Surrogate-model predictions

monoclinic HfO2 (P21/c), C_O-Fe_Hf pair
functional: estimated HSE06
energy gain upon C_O(+2) + Fe_Hf(-1) → C_O–Fe_Hf(+1): 2.69 eV